Surrogate-model predictions

Compound & Theory & Remark & Result \\
\hline
tetragonal Sn(100) on top of orthorhombic NbB(001) & estimated r2SCAN+rVV10 & - & work per unit area to separate the interface into two free surfaces 2.46 J/m² \\
rhombohedral CsGeI₃(112̄0) on top of tetragonal RbN₃(112) & estimated r2SCAN+rVV10 & - & work per unit area to separate the interface into two free surfaces 0.19 J/m² \\
Pm-3m RuAl(110) on Cmcm CaPtO3(110) & estimated r2SCAN+rVV10 & this method failed a lab check: work of separation & work per unit area to separate the interface into two free surfaces 3.79 J/m² \\
C2/m Ni3Sn4(001) on Pm-3m LaSn3(111) & estimated r2SCAN+rVV10 & - & work per unit area to separate the interface into two free surfaces 1.55 J/m² \\
P6/mmm SrAg5(0001) on P63/mmc ScAl3C3(0001) & estimated r2SCAN+rVV10 & this method failed a lab check: work of separation & work per unit area to separate the interface into two free surfaces 1.49 J/m² \\
Sb(0001) on InTaO4(010) (wolframite structure) & estimated r2SCAN+rVV10 & this method failed a lab check: a work of adhesion's change between two substrates & reversible work per unit area to separate the interface into two free surfaces 0.47 J/m² \\
rock-salt TbAs(100) on top of body-centered tetragonal In(101) & estimated r2SCAN+rVV10 & - & work per unit area to separate the interface into two free surfaces 0.85 J/m² \\
cubic Mo₃Ge(110) on top of cubic AlP(110) & estimated r2SCAN+rVV10 & this method failed a lab check: work of separation & work per unit area to separate the interface into two free surfaces 2.75 J/m² \\
body-centered tetragonal In(001) on top of NaCl-type ThGe(100) & estimated r2SCAN+rVV10 & - & work per unit area to separate the interface into two free surfaces 1.36 J/m² \\
I4/mcm CuAl2(101) on R-3m HgIn(10-14) & estimated r2SCAN+rVV10 & - & work per unit area to separate the interface into two free surfaces 1.58 J/m² \\
monoclinic Al₂O₃(100) on top of orthorhombic BaZnF₄(010) & estimated r2SCAN+rVV10 & - & work per unit area to separate the interface into two free surfaces 0.74 J/m² \\
cubic Mo₃Ga(100) on top of cubic La(111) & estimated r2SCAN+rVV10 & - & work per unit area to separate the interface into two free surfaces 3.21 J/m² \\
cubic SrHg(110) on top of bcc Ta(110) & estimated r2SCAN+rVV10 & - & work per unit area to separate the interface into two free surfaces 2.06 J/m² \\
cubic YH₂(110) on top of cubic TaN(100) & estimated r2SCAN+rVV10 & - & work per unit area to separate the interface into two free surfaces 1.91 J/m² \\
fcc Cu(111) on top of cubic KHgF₃(100) & estimated r2SCAN+rVV10 & this method failed a lab check: work of separation & work per unit area to separate the interface into two free surfaces 2.22 J/m² \\
L12 Ni₃Si(110) on top of hexagonal BaAgSb(101̄0) & estimated r2SCAN+rVV10 & this method failed a lab check: work of separation & work per unit area to separate the interface into two free surfaces 1.8 J/m² \\
orthorhombic V₂B₃(010) on top of tetragonal Nb₅Te₄(110) & estimated r2SCAN+rVV10 & - & work per unit area to separate the interface into two free surfaces 2.36 J/m² \\
Fm-3m TbAs(100) on Pbcn FeAl3Si2(001) & estimated r2SCAN+rVV10 & - & work per unit area to separate the interface into two free surfaces 1.92 J/m² \\
cubic Rb₂TeCl₆(110) on top of ferroelectric orthorhombic ZrO₂(110) & estimated r2SCAN+rVV10 & - & work per unit area to separate the interface into two free surfaces 0.43 J/m² \\
Al(111) on an α-silicon nitride-structured Si₃N₄(101̄0) substrate & estimated r2SCAN+rVV10 & this method failed its lab check & reversible work per unit area to separate the interface into two free surfaces 2.56 J/m² \\
L12 ThRh₃(110) on top of cubic ZrRu(110) & estimated r2SCAN+rVV10 & - & work per unit area to separate the interface into two free surfaces 4.51 J/m² \\
orthorhombic TlI(001) on top of orthorhombic AlInN₂(110) [wurtzite (10-10)] & estimated r2SCAN+rVV10 & - & work per unit area to separate the interface into two free surfaces 0.86 J/m² \\
B2 TbMg(111) on top of monoclinic Pt₃Si(110) & estimated r2SCAN+rVV10 & - & work per unit area to separate the interface into two free surfaces 4.06 J/m² \\
P63/mmc Tl(0001) on P-3m1 TiSe2(0001) & estimated r2SCAN+rVV10 & - & work per unit area to separate the interface into two free surfaces 0.68 J/m² \\